Surrogate-model predictions

compound, space group, system, method, result
monoclinic HfO2, P21/c, complex of substitutional Ca on the Hf sublattice and a Na atom occupying a Hf site, estimated HSE06, binding energy when E_F lies at mid-gap -1.16 eV
α-quartz SiO2, -, Ge_Si substitution next to scandium in place of one silicon atom, ML-predicted HSE06, fixed-charge binding energy (q = 0) 0.11 eV
4H-SiC, P63mc, H replacing a Si atom paired with N in place of one C atom, estimated HSE06, binding energy evaluated at the valence band's top 1.21 eV
silicon, -, Bi_Si substitution next to interstitial Li, surrogate HSE06, binding energy with pair and constituents neutral 0.18 eV
α-Al2O3, R-3c, Nb_Al-W_Al pair, surrogate HSE06, binding energy for Nb_Al(0) + W_Al(+1) → Nb_Al–W_Al(+1) 0.75 eV
wurtzite GaN, -, Hf_Ga substitutional defect adjacent to the N monovacancy, ML-HSE06, Fermi-level-dependent binding energy at mid-gap -0.57 eV
"crystalline InGaZnO4, with Ga and Zn ordered in rows", -, Ge_Zn-V_In complex, ML-predicted HSE06, fixed-charge binding energy for Ge_Zn(+2) + v_In(-3) → Ge_Zn–v_In(-1) 1.98 eV
monoclinic ZrO2, -, interstitial Cl next to interstitial Cr, ML-HSE06, binding energy (positive if they attract) (Fermi level at the host's own trapped hole's level) -0.51 eV
beta-Ga2O3, C2/m, Fe on the Ga site paired with substitutional La on the Ga sublattice, ML-estimated HSE06, binding energy (positive if they attract) (between neutral defects) 0.1 eV